Calculated results with some random noise added

bixbyite diindium trioxide, Ge_In–H_i pair
functional: approximate hybrid DFT (HSE06)
binding energy E_b (neutral defects, positive = bound): 0.1 eV